Machine-learning estimates, not calculations

tetragonal Ba2CaWO6(112)/monoclinic Ca3WO6(10-1) was studied in estimated r2SCAN+rVV10, where its interface separation energy equals 2.8 J/m^2.

Pa-3 PtAs2(110) on Fd-3m ZnGa2O4(110) was studied in estimated r2SCAN+rVV10, where its interface separation energy equals 1.4 J/m^2.

Within estimated r2SCAN+rVV10, cubic Fe(110)/rhombohedral IrF3(10-14) (remark: this method failed a lab check: work of separation) is found to have an interface separation energy of 3.2 J/m^2.

Within estimated r2SCAN+rVV10, cubic SmRh(110)/orthorhombic VB(010) is found to have an interface separation energy of 4 J/m^2.

Within estimated r2SCAN+rVV10, hexagonal Ru(0001)/cubic VFeSb(100) (remark: this method failed a lab check: work of separation) is found to have an interface separation energy of 3.7 J/m^2.

Ir(111) on In2O3(11−20) (corundum structure) was studied in estimated r2SCAN+rVV10 (remark: this method failed a lab check: a work of adhesion's change between two substrates), where its work of interfacial separation per unit area equals 1.7 J/m^2.

P-3m1 Nd2O2Se(0001) on Fm-3m CaO(100) was studied in estimated r2SCAN+rVV10, where its interface separation energy equals 0.8 J/m^2.

cubic ZrO2(111)/cubic Li2O(111) was studied in estimated r2SCAN+rVV10, where its interface separation energy equals 0.4 J/m^2.